Estimated by a model fitted to DFT

| Formula | Functional | Work of separation [J/m²] |
|---|---|---|
| Cmcm VB(010) on Fm-3m YPo(100) | ML-estimated r2SCAN+rVV10 | 1.97 |